A machine-learned model estimated all of the following values to approximate the stated functional; they are not calculations or measurements. Some random noise has been added.

The relaxed work of separation (cost per unit area of detaching the film, with the impurity on the more favourable face) that ML-estimated r²SCAN+rVV10 assigns to Ba (110) in contact with B-terminated VB2 (0001) across an interface containing an amount of fluorine equivalent to 1.67 ML (remark: this method has passed no lab check, and failed one on pairs that react) is about 3.00 J/m².
If ML-estimated r2SCAN meta-GGA is used for Ti-terminated TiB2 (0001) covered first with 6.8 carbon atoms per square nanometre and then with Al3Sc (111) (remark: not checked against measurements), the resulting relaxed film-substrate work of separation is about 3.6 J/m².
For the binding energy (positive means attraction) for neutral defects of a Cr interstitial complexed with a Mg substitutional on Ga in gallium(III) arsenide, ML-estimated HSE06 hybrid DFT yields 1.9 eV.
Note on one hafnium atom in an interstitial position at the Mo3P/Si (111) interface (remark: an idealized interface): interface segregation energy with ML-estimated r2SCAN meta-GGA is -1.7 eV.
Using ML-estimated r2SCAN meta-GGA, we find that the work of separation (relaxed, with the impurity staying on whichever surface gives the lower energy) for Bi (0001) deposited over zirconium at 8.9 atoms per nm² on tungsten carbide-structured TaN (10-10) (remark: not checked against measurements) is 2.09 J/m².
With exchange and correlation described by ML-estimated r2SCAN meta-GGA, the energy of segregation (dopant at the optimal interface site minus dopant in the semiconductor) for substitutional nitrogen on the Si site where ErS meets Si (111) (remark: an idealized interface) is -1.87 eV.
Turning to RuAl (110) in contact with β-gallia-structured Al2O3 (100) across an interface containing hydrogen at 6.1 atoms per nm² (remark: this method failed a lab check: a work of adhesion's change between two substrates), the ML-estimated r²SCAN+rVV10 relaxed work of adhesion amounts to about 0.4 J/m².
With the ML-estimated HSE06 hybrid DFT functional, the E$_b$ (neutral defects, positive means attraction) for an aluminum–iron defect pair (Al$_\text{Ge}$–Fe$_\text{Ge}$) in zinc-blende SiGe (ordered alloy phase) works out to 0.65 eV.
As for a complex of lanthanum on the silicon site and sodium on the silicon site in zinc-blende Si0.5Ge0.5 (ordered alloy), the pairing energy for neutral pair from neutral constituents (energy released on pairing) with ML-estimated HSE06 hybrid DFT comes out at about 2.1 eV.
ML-estimated r2SCAN meta-GGA puts the best-site segregation energy (interface minus semiconductor interior) for a substitutional phosphorus atom placed at the Pd (fcc)-on-Ge (001) interface (remark: an idealized interface) at -1.44 eV.
For the F–Sc complex (F_O–Sc_i) in B1 magnesium oxide, ML-estimated HSE06 hybrid DFT gives the binding energy (positive if they attract) (between neutral defects) as about 0.55 eV.
Evaluating the interfacial work of separation for Ta (110) on YAlO3 (100) with an amount of nitrogen equivalent to 1/3 ML between them (remark: not checked against measurements) with ML-estimated r2SCAN meta-GGA gives about 1.46 J/m².
With exchange and correlation described by ML-estimated HSE06 hybrid DFT, the defect binding energy (pair and separate parts all uncharged, positive means bound) for a single silicon atom replacing Mo as a nearest neighbour of the Au_Te substitutional defect in 1L-MoTe2 is 1.34 eV.
For the binding energy Eb (positive if bound) for neutral pair from neutral constituents of a complex of H in an interstitial position and a substitutional Au impurity at the Ga site in gallium antimonide, ML-estimated HSE06 hybrid DFT yields about 1.2 eV.
